Values estimated by a neural network for known or invented materials (not simulated directly).

Formula	Space group	Case	Theory	Remark	Result
Na3Li2IrO6	C2/m, no. 12	Ir vacancy migration, path: the easiest	ML-r2SCAN on a learned potential's paths	-	migration barrier 2.17 eV
La5ZnCu2NiSb2	Cm, no. 8	-	ML-r2SCAN, quasi-harmonic to first order	-	mean linear thermal expansion coefficient at 300 K from r2SCAN 12.6 ppm/K
La8H4FNO2	P21/c, no. 14	-	ML-hybrid DFT (HSE06)	-	estimated band-gap energy 0.00 eV
CaIrSi3	I4mm, no. 107	(100) facet	ML-DFT (r2SCAN)	-	workfunction 4.10 eV
Ca2TiO4	Pbca, no. 61	-	ML-hybrid DFT (HSE06)	-	electronic contribution to the dielectric constant 4.19
Ti2NbC2N	P-3m1	(01-11) surface	an ML model of the study of adsorption in HSE06+D4 (starting from r2SCAN's structures)	-	oxygen adsorption energy E_ads at the HSE06-D4 level -0.41 eV
CsLaMgTe3	Cmcm, no. 63	point defect La_Te	an ML model of the study of a defect (r2SCAN+rVV10, against HSE06's band edges)	further charges may be stable	defect formation energy (DFE) with E_F at the center of the band gap, under defect-favoring growth conditions 2.60 eV
BeCdSe2	I-42d, no. 122	-	ML-hybrid DFT (HSE06)	-	electronic contribution to the dielectric constant 5.97
MgMn2AsO4	C2/c, no. 15	-	ML-r2SCAN+U	-	bulk elastic modulus 123 GPa
amorphous La0.3Hf0.25Al0.23Sc0.22O0.7N0.62	-	-	ML-r2SCAN with HSE06's shift	a learned potential made the glass; this method failed a lab check	estimated Tauc gap energy E_T 3.39 eV
1L MoTe2/VSe2	-	-	ML-r2SCAN+rVV10 with HSE06 band edges	this method failed a lab check	Φ_Bn 1.18 eV
LiSi2As3	Cmc21	Li vacancy	ML-r2SCAN with HSE06 band edges	further charges may be stable	(0/-1) level relative to the valence band maximum 0.11 eV
RaLa2O4	P3121, no. 152	-	ML-DFT (r2SCAN)	-	direction-averaged phonon thermal conductivity of the isotopically pure crystal at 300 K from the Boltzmann transport equation with r2SCAN 1.80 W/(m·K)
1L BiOI/Pt(100)	-	-	ML-r2SCAN+rVV10 with HSE06 band edges	this method failed a lab check	Φ_Bn -0.25 eV
KTl2Ni4Ir2S9	Imm2, no. 44	-	ML-DFT (r2SCAN)	-	bulk elastic modulus 50.1 GPa
Sc4OC2	Cmcm, no. 63	(130) facet	ML-RPBE	-	DFT-RPBE adsorption energy E_ads of Cl -2.92 eV
Fm-3m CoSi2(110) on R-3m RbSmO2(10-14)	-	-	ML-r2SCAN+rVV10	this method failed a lab check	work of separation 0.98 J/m2
BaSnO3/Ba0.5Sr0.5Zr0.25Ti0.75O3 heterostructure on Ba0.5Sr0.5Zr0.25Ti0.75O3(001)	-	-	an ML model of a dielectric-dependent hybrid+SOC	this method failed a lab check	conduction band step from the first layer to the second layer 0.69 eV
CaRu2O5	P42/mnm, no. 136	Ca vacancy migration, ion charge: 3, path: the easiest	ML-HSE06 on a learned potential's paths	-	migration barrier 1.52 eV
SrTiO3	P21/m	interstitial Sr	ML-r2SCAN with HSE06 band edges	further charges may be stable	(+1/0) level relative to the valence band maximum 4.90 eV
Y2Te3O12	P-3m1	-	ML-hybrid DFT (HSE06)	-	formation energy per atom -1.73 eV per atom
amorphous H39In34N27 (ρ = 2.262 g/cm³)	-	-	ML-r2SCAN+rVV10	a learned potential made the glass	elastic modulus 102 GPa
monoclinic PbTi3O7(100) on top of cubic AlSb(110)	-	-	ML-r2SCAN+rVV10	this method failed a lab check	work of separation 0.76 J/m2
amorphous TiO2-ZrO2-Al2O3-La2O3 (33.3 mol% ZrO2, 14.7 mol% Al2O3 and 13.5 mol% La2O3, balance TiO2)	-	-	ML-r2SCAN+rVV10	a learned potential made the glass	per-atom formation energy -3.52 eV per atom